Crystal  Functional  Remark  Threshold shift [V]
(Mo,Sn)Ox-inserted amorphous SiO2/HfO2 (inserted cations: 75% Mo, 25% Sn)  ML-DFT-r2SCAN  a learned potential made the glass; this method failed a lab check; the HfO2 is largely crystalline  -0.230
(Cs,La)Ox-inserted amorphous SiO2/HfO2 (inserted cations: 75% Cs, 25% La)  ML-DFT-r2SCAN  a learned potential made the glass; this method failed a lab check; the HfO2 is largely crystalline  -1.866
(Cs,Eu)Ox-inserted amorphous SiO2/HfO2 (inserted cations: 75% Cs, 25% Eu)  ML-DFT-r2SCAN  a learned potential made the glass; this method failed a lab check; the HfO2 is largely crystalline  -1.865
amorphous SiO2/HfO2 with an oxide layer of 75% V and 25% Po  ML-DFT-r2SCAN  a learned potential made the glass; this method failed a lab check; the HfO2 is largely crystalline  -0.601
(Po,Cs)Ox-inserted amorphous SiO2/HfO2 (inserted cations: 75% Po, 25% Cs)  ML-DFT-r2SCAN  a learned potential made the glass; this method failed a lab check; the HfO2 is largely crystalline  -1.267
(Ta,U)Ox-inserted amorphous SiO2/HfO2 (inserted cations: 75% Ta, 25% U)  ML-DFT-r2SCAN  a learned potential made the glass; this method failed a lab check; the HfO2 is largely crystalline  -0.274
amorphous SiO2/HfO2 stack with a layer of boron oxide at a cation areal density of 3.6×10¹⁴ cm⁻²  ML-DFT-r2SCAN  a learned potential made the glass; this method failed a lab check; the HfO2 is largely crystalline  -0.140
(Ba,Sm)Ox-inserted amorphous SiO2/HfO2 (inserted cations: 50% Ba, 50% Sm)  ML-DFT-r2SCAN  a learned potential made the glass; this method failed a lab check; the HfO2 is largely crystalline  -1.003
(Sn,C)Ox-inserted amorphous SiO2/HfO2 (inserted cations: 75% Sn, 25% C)  ML-DFT-r2SCAN  a learned potential made the glass; this method failed a lab check; the HfO2 is largely crystalline  -0.082
(Dy,Ag)Ox-inserted amorphous SiO2/HfO2 (inserted cations: 75% Dy, 25% Ag)  ML-DFT-r2SCAN  a learned potential made the glass; this method failed a lab check; the HfO2 is largely crystalline  -0.685
(W,Ta)Ox-inserted amorphous SiO2/HfO2 (inserted cations: 75% W, 25% Ta)  ML-DFT-r2SCAN  a learned potential made the glass; this method failed a lab check; the HfO2 is largely crystalline  -0.216
(Ac,Nb)Ox-inserted amorphous SiO2/HfO2 (inserted cations: 75% Ac, 25% Nb)  ML-DFT-r2SCAN  a learned potential made the glass; this method failed a lab check; the HfO2 is largely crystalline  -0.502